{"compound": "amorphous Ta62N22Ti16 oxide", "method": "ML-r2SCAN+rVV10", "remark": "a learned potential made the glass", "mass density (ρ) [g/cm3]": 6.4}
{"compound": "Ag₂Al₆As₂Be₃HfO₁₈", "space_group": "P1̄", "system": "substitutional Sr on the Ag site, growth conditions most conducive to defect formation", "method": "ML-r2SCAN with HSE06 band edges", "remark": "further charges may be stable", "formation energy for E_F in the middle of the band gap [eV]": 2.3}